Predictions of a model fitted to DFT (not first-principles results)

With ML-r2SCAN meta-GGA, we obtain for orthorhombic La3Ag4Ga4 intermetallic in No. 71 a reflectance (dip in reflectance) of 43.1 %. Calculations on Pd3CuAl4 in P4/mmm with ML-r2SCAN meta-GGA yield a reflectance (dip in reflectance) of 39.3 %.